The numbers that follow are not calculations or measurements: all are machine-learned estimates of what the specified method would give. Some random noise has been added.

If ML-predicted r2SCAN is used for Ag(111) on RuO2(101) (rutile structure) with H impurities at 3.1e14 cm⁻² where the two meet (remark: not checked against measurements), the resulting work of separation is 0.9 J/m2.
With ML-predicted r2SCAN, the work of separation (relaxed separated slabs minus the joined interface, per unit area, with the impurity on its preferred side) for the Sn(100)/W-ended WC(0001) (tungsten carbide structure) stack with 1.1e15 atoms/cm² of N between the layers (remark: not checked against measurements) is 1.1 J/m².
Note that the ML-predicted r2SCAN work of separation after relaxation for the interface between W(110) and HfO2(-111) (baddeleyite structure) containing 4.6 atoms of Cl per square nanometre (remark: not checked against measurements) is 0.1 J/m².
With exchange and correlation described by ML-predicted r2SCAN+rVV10, the relaxed film-substrate work of separation for the Re(0001)/MoO2(-101) (tugarinovite structure) interface after the addition of C at an areal density of 6.2 nm^-2 (remark: this method has passed no lab check, and failed one on pairs that react) is 2.12 J/m².
What does ML-predicted r2SCAN+rVV10 give for the interfacial work of separation of the Al(111)/wurtzite-type AlN(10-10) interface after the addition of Mn at 1/3 monolayer coverage (remark: this method failed its lab check)? about 2.1 J/m2.
We consider Ag(111)/Ti-ended Ti5Si3(10-11) (Mn5Si3 structure) with O at 1/3 monolayer coverage between film and substrate (remark: this method has passed no lab check, and failed one on pairs that react), for which the ML-predicted r2SCAN+rVV10 work of separation after relaxation is 1.3 J/m2.
For Fe(110) on Co-ended CoSi(111) (FeSi structure) with 6.0 N atoms per square nanometre where the two meet (remark: not checked against measurements), we find the ML-predicted r2SCAN work of separation after relaxation to be 2.9 J/m2.
Question: For the K(110)/Ta2C(01-11) (anti-CdI2 structure) boundary decorated with a sheet density of 1.2e15 N atoms per cm² (remark: this method has passed no lab check, and failed one on pairs that react), what is the relaxed separation work in ML-predicted r2SCAN+rVV10? Answer: 2.1 J/m2.
For a system consisting of the Co(0001)-on-In2O3(11-20) (corundum structure) interface carrying 1.2e15 O atoms per square centimetre (remark: this method failed a lab check: a work of adhesion's change between two substrates), the ML-predicted r2SCAN+rVV10 interfacial work of separation is 0.26 J/m².
According to ML-predicted r2SCAN, the work of separation (relaxed separated slabs minus the joined interface, per unit area, with the impurity on its preferred side) for the Be(0001)-on-Nb-ended NbB2(0001) (aluminium diboride structure) interface carrying a sheet density of 3.4e14 Si atoms per cm² (remark: not checked against measurements) equals about 2.6 J/m2.
The short answer is that the ML-predicted r2SCAN work of separation after relaxation for the Ni(111)/rock salt-type TaN(001) boundary decorated with Cl at 0.72 monolayer coverage (remark: not checked against measurements) is about 1.53 J/m².
The short answer is that the ML-predicted r2SCAN relaxed work of separation (impurity left on the energetically preferred surface) for an interface holding a sheet density of 3.5e14 B atoms per cm² between K(110) and TiN(110) (rock salt structure) (remark: not checked against measurements) is 0.43 J/m2.
